Surrogate-model predictions

Crystal & Functional & Remark & Work of separation [J/m²] \\
\hline
TiGe2(111) (Fddd) on top of In(110) (I4/mmm) & ML-predicted r²SCAN+rVV10 & - & 1.2 \\
PdCu3(110) (Pm-3m) on top of Cr2O3(01-12) (R-3c) & ML-predicted r²SCAN+rVV10 & this method failed a lab check: work of separation & 1.8 \\